Estimates from a network trained on simulations for known or invented materials.

[ML-DFT-HSE06] Sc3TiFe5CuSi3 (#1): estimated electronic band gap = 0.0 eV
[ML-DFT-HSE06] K2ScIO6 (#225): estimated electronic band gap = 3.7 eV
[ML-r²SCAN with HSE06 band edges] Ti3Ga/4H-SiC (000-1) stack (remark: this method failed a lab check): electron Schottky barrier = 0.7 eV
[ML-r²SCAN+D4] TlRh5S8 (#12), Vac_{S}^{×}, S-rich regime: defect formation enthalpy ΔH_f = 2.0 eV
[ML-r²SCAN+rVV10] monolayer antimonene contacted by TaN (110): unrelaxed work of adhesion = 2.5 J/m^2
[ML-r²SCAN with HSE06 band edges] Fe3Si/Si (100) stack, with S segregated at the interface (remark: this method failed a lab check): electron Schottky barrier = 0.5 eV
[ML-DFT-r2SCAN] Li2MgFe3O8 (P4332): K_0 = 129 GPa
[ML-DFT-r2SCAN] TaSb3O8 (#1): conduction-band effective mass = 0.9 m_0
[ML-DFT-r2SCAN] Y3TiGa2(001) slab (#123): DFT-r2SCAN NH3 adsorption energy = -1.0 eV
[an ML model of a dielectric-dependent hybrid+SOC] β-Al0.5In0.25Ga1.25O3/β-In0.5Al1.5O3 on a (010) β-In0.25Ga1.75O3 substrate (remark: this method failed a lab check): valence band offset E_v(β-Al0.5In0.25Ga1.25O3) − E_v(β-Al1.5In0.5O3) = 0.3 eV
[ML-r²SCAN on a learned potential's paths] Zr7Sn16TcO48 (P-31m), Tc migration by the vacancy mechanism, charge: 2, path: the easiest: migration barrier = 4.1 eV
[ML-r²SCAN+rVV10 with HSE06 band edges] I41/amd HfSiO4(100) on Pna21 MgSiN2(010): valence band offset E_v(HfSiO4) − E_v(MgSiN2) = -2.0 eV
[ML-DFT-HSE06] a-Si-Mg-Sc-O (cation ratio Si:Mg:Sc = 52:26:22) (remark: a learned potential made the glass): estimated E_g (with band tails) = 5.6 eV
[ML-DFT-HSE06] Ti2Zn6Ga6O19 (I4/mmm): estimated electronic band gap = 3.8 eV
[ML-r²SCAN+rVV10] Rb2MnSiSe4 (#121): estimated electronic band gap = 2.4 eV
[ML-r²SCAN+rVV10] a-Hf17.6Si16.9O59N6.6 (remark: a learned potential made the glass): tensile modulus = 110 GPa